Neural-network predictions for materials that may not exist (not calculations)

Calculations on orthorhombic RbLiCe2Se4 (Cmcm) with ML-r2SCAN+rVV10 yield an average electron effective mass of 2.3 m_e.
With ML-BEEF-vdW, on RPBE's structures, we obtain for the (010) face of orthorhombic ErAl2Sb (Cmcm) an energy of adsorption E_ad of hydrogen at the BEEF-vdW level of 0.1 eV.